Q: What does ML-r2SCAN+rVV10 give for the (1 1 2) surface of As1 Mn2 Se1 (I4/mmm, No. 139)?
A: The γ_surf is 0.60 J m⁻².

Task: estimate the ML-r2SCAN+rVV10 result for the (2 1 0) surface of S3 Te1 Zn4 (P-43m, No. 215).
Answer: γ_surf 0.78 J m⁻²